Properties predicted by machine learning for known or invented materials (not simulated directly)

| compound | theory | remark | energy of formation ΔEf [eV atom⁻¹] |
|---|---|---|---|
| Fe-P-Ge glass (21 at.% P and 7 at.% Ge, balance Fe) | ML-DFT (r2SCAN) | a learned potential made the glass | -0.1 |
| amorphous Si75H17N8 at 1.981 g/cm³ | ML-r2SCAN+rVV10 | a learned potential made the glass | 0.1 |